Estimated by a model fitted to DFT

The C_{i}–Al_{Ga} center in ZB AsGa was studied in ML-estimated HSE, where its binding energy (neutral defects, energy released on pairing) equals 0.34 eV. O on Hf's site next to Sc on Hf's site in HfZrO4 [Pc] (an ordered alloy) was studied in ML-predicted HSE, where its binding energy (EF = Ev + Eg/2, energy released on pairing) equals 0.31 eV. Within surrogate HSE, the Fe_{i}–I_{Si} center in diamond cubic Si [Fd-3m] is found to have a binding energy (I_{Si}⁺ + Fe_{i}⁰ ⇌ (I_{Si}-Fe_{i})⁺, energy released on pairing) of 0.58 eV. The In_{Sn}–B_{Sn} center in rutile O2Sn was studied in ML-HSE, where its binding energy (p-type limit, EF = Ev, energy released on pairing) equals 0.79 eV.